Ba9P4Se15 (space group R3m)
functional: ML-r2SCAN+rVV10
mean electron effective mass: 1.17 electron masses

YbSbO4 (space group I41/amd)
functional: ML-r²SCAN
mean electron effective mass: 27.1 electron masses

Ge–Sb–Se glass (7 at.% Ge, 8 at.% Sb and 85 at.% Se)
functional: ML-r2SCAN+D3
remark: a learned potential made the glass
predicted gap without tail states: 1.47 eV

Pd(001) on TiAl-ended Ti3AlN(111) (antiperovskite structure)
functional: ML-r2SCAN+rVV10
remark: this method failed a lab check
work of separation: 5.67 J/m²

Hf12Sn2TcSiO32 (space group Fmm2)
functional: ML-r²SCAN
bulk modulus: 201 GPa

In0.9375Al0.0625As0.875Sb0.125/GaSb0.8125As0.1875 heterojunction (substrate: In0.875Al0.125As(001))
functional: ML-HSE06 with spin–orbit coupling
remark: this method failed a lab check
hole barrier from the first layer into the second: -0.37 eV

SiAlON glass (24.7 at.% Si, 15.8 at.% Al, 32.1 at.% O and 27.4 at.% N)
functional: ML-r2SCAN with HSE06's shift
remark: a learned potential made the glass; this method failed a lab check
predicted Tauc gap: 5.18 eV

Au2La8Ru6SnZr (space group Cc)
functional: ML-r²SCAN
formation energy: -0.50 eV per atom

CoO4Rb (space group I4_1/a)
functional: ML-r²SCAN
hole mass: 16.3 m_e

Pb3Y/HfSiO4
functional: ML-r²SCAN
remark: a learned potential made the glass; this method failed a lab check
effective work function: 4.00 eV

aluminum orthotantalate (space group C2/m), vacancy-mediated O self-diffusion, ion charge: -2, path: the easiest
functional: ML-HSE06 on a learned potential's paths
migration barrier: 0.92 eV

AuSe2SnTe(001) surface (space group P-1)
functional: ML-r2SCAN+rVV10
surface energy: 0.19 J/m²

SrTiO3/PbTi0.5Sn0.5O3 heterojunction (substrate: KTaO3(001))
functional: an ML model of a dielectric-dependent hybrid with spin–orbit coupling
remark: this method failed a lab check
electron barrier from the first layer into the second: 0.38 eV

Ag3Cd3Cu3La4S12 (space group C2), temperature: 300
functional: ML-r²SCAN
mean lattice thermal conductivity with one isotope of each element at 300 K by the Boltzmann equation in r2SCAN: 0.69 W/(m K)

P2Se10Ta3Tb3(10-2) surface (space group P2_1/m)
functional: ML-r2SCAN+rVV10
work function: 4.97 eV

Br6InKTh (space group P-31c)
functional: ML-r2SCAN+rVV10
mean electron effective mass: 16.6 electron masses

Cd impurity in Ti at T = 850 K
functional: ML-r²SCAN
free energy of segregation to grain boundaries: -0.25 eV

As4Rb6W (space group P-43m)
functional: ML-HSE06
predicted band gap: 1.22 eV

Ru3Sb/SiO2
functional: ML-r²SCAN
remark: a learned potential made the glass
unrelaxed work of separation: 0.09 J/m²

CaS6Sb2Sn (space group C2/c)
functional: ML-r2SCAN+rVV10
mean electron effective mass: 0.61 electron masses

Al2Br7Rb(010) surface (space group P2_1/c), from the bulk band edges
functional: ML-r2SCAN+rVV10
ionization potential: 7.42 eV

GaP0.3125As0.6875/GaSb0.9375As0.0625 heterojunction (substrate: GaAs(110))
functional: ML-HSE06 with spin–orbit coupling
remark: this method failed a lab check
electron barrier from the first layer into the second: -0.09 eV

AlKO3Rb2 (space group Cmme)
functional: ML-r²SCAN
mean electron effective mass: 0.43 electron masses

Y0.9Lu0.1O1.5/1L-WS2 stack
functional: ML-r2SCAN with hybrid band edges, after melting in r2SCAN
remark: this method failed a lab check
electron barrier: 3.09 eV